Estimates, from a fitted model

compound | ML-estimated fundamental band gap [eV]
Ba2AlBiSe5: 1.9
RbNaGe2O5: 4.8
CuH12I4N5F3: 2.1
Cu2.05Mn0.98Sn0.8415Ge0.1485Se4: 1.3
In2Fe(VO4)3: 2.1
LuAl(SbO4)2: 4.1
Al5GePb4S12: 2.4
LiPbBr2.45Cl0.55: 3.3
IrK4S4: 1.3
Al(BrO3)3 [P6_3]: 5.2
HgS0.99Se0.01: 1.6
Ni0.8Zn0.2F2 [P42/mnm]: 6.0
CaTb2EuTiO7: 2.0
Zn0.51Cd0.49Se: 2.1
Li0.4Ag0.6F: 3.7
KAsPbSe4 [Pnma]: 1.5